## InV3O9 [P21/m], (012) surface
ML-r2SCAN results
surface energy: 0.51 J/m²

## CrHfTiO<sub>7</sub> (chromium hafnium titanium oxide) [P-4m2]
ML-r2SCAN results
hole mass: 2.99 m_e

## Pd<sub>12</sub>Sn<sub>3</sub>Si (palladium tin silicide) [P4/mmm]
ML-r2SCAN results
plasma frequency: 2.36 eV

## BeTe (beryllium telluride) [F-43m], migration of the Be interstitial, ion charge: 2, path: the easiest
ML-r2SCAN+rVV10 on a learned potential's paths results
migration barrier: 0.30 eV

## Na3P2O6 [P2/c]
ML-r2SCAN results
energy of formation: -2.31 eV per atom

## HgS<sub>4</sub>N<sub>2</sub>H<sub>4</sub>Cl<sub>2</sub> [Imma]
ML-r2SCAN+rVV10 results
remark: without LO-TO splitting
top optical phonon: 3442 cm⁻¹

## (111)-oriented intermetallic CuIr<sub>2</sub>Ga surface [Fm-3m]
ML-r2SCAN results
surface energy: 2.31 J/m²

## Hf<sub>2</sub>Ag<sub>3</sub>Mo<sub>18</sub>S<sub>27</sub> (hafnium silver molybdenum sulfide) [F-43m], (111) surface plane
ML-r2SCAN results
work function: 4.97 eV

## Ca<sub>5</sub>ZnO<sub>6</sub> (calcium zinc oxide) [C2/m], Al on the Zn site
ML-DD-RSH-CAM results
remark: further charges may be stable
transition level above valence band (+1/0): 5.74 eV

## As<sub>26</sub>Ge<sub>27</sub>Si<sub>8</sub>Se<sub>39</sub> glass
an ML model of a learned potential results
density: 4.32 g/cm³

## PbSb<sub>2</sub>I<sub>2</sub> [P-3m1]
ML-r2SCAN results
electronic permittivity by r2SCAN: 9.6

## Mg<sub>5</sub>CuO<sub>6</sub> (magnesium copper oxide) [I4<sub>1</sub>/amd], at 300 kelvin
ML-r2SCAN+U results
isotopically pure lattice thermal conductivity: 18.2 W/(m K)

## c-BN(110)/Ca<sub>2</sub>In interface
ML-r2SCAN with HSE06 band edges results
remark: this method failed a lab check
electron barrier: 2.24 eV

## HfRu3B2 [P6/mmm]
ML-r2SCAN results
energy of formation: -0.48 eV per atom

## 6H-SiC(0001)/MgCu<sub>2</sub> interface
ML-r2SCAN with HSE06 band edges results
remark: this method failed a lab check
electron barrier: 1.31 eV

## S in Ta at 750 K
ML-r2SCAN results
free energy of segregation to grain boundaries: -2.31 eV

## TlLaCu2F8 [I422]
ML-HSE06 results
predicted band gap: 4.12 eV

## Li<sub>2</sub>BeSiPo<sub>4</sub> [I-4]
ML-HSE06 results
predicted band gap: 1.60 eV

## Zr in Al at 500 K
ML-r2SCAN results
free energy of segregation to grain boundaries: -0.45 eV

## VO<sub>2</sub> (vanadium oxide) [P4<sub>2</sub>nm], (100) surface plane
ML-r2SCAN+rVV10 results
surface energy: 0.89 J/m²

## Sr4Hf3SnO12 [P-1], Ni on Sn's site, in the growth that favours it most
ML-r2SCAN with HSE06 band edges results
remark: further charges may be stable
formation energy with Fermi level in mid gap: -0.22 eV

## (001)-oriented PbLiPO<sub>4</sub> surface [P2<sub>1</sub>/m], from the bulk band edges
ML-r2SCAN results
ionization potential: 5.92 eV

## RbK2InBi2 [No. 72], (0 1 0) face
ML-r2SCAN+rVV10 results
ionization potential: 2.52 eV

## KNaIn2Se4 [Pbca]
ML-r2SCAN+D4 results
predicted band gap: 2.02 eV